At the ML-HSE06 + spin-orbit coupling level, InxGa1−xAs (x = 0.4375)/In0.25Ga0.75As0.875Sb0.125, strained to In0.8125Ga0.1875P (001) (remark: this method failed a lab check) shows a valence band step from In0.25Ga0.75As0.875Sb0.125 to In0.4375Ga0.5625As of -0.14 eV.

At the ML-r2SCAN level, the (010) surface of RbLiGdF5 (P21/c) shows a surface energy per unit area of 0.41 J/m2.

At the ML-r2SCAN+rVV10 level, 1L WS2 in contact with CoSi2(111) shows an unrelaxed work of separation W_sep of 0.36 J/m2.

At the ML-r2SCAN level, the interchange of one S atom and one Ir atom in rhombohedral Ir2S3 (R-3c, No. 167) (charge: 0) shows an energy cost of swapping two nearby atoms of 5.88 eV.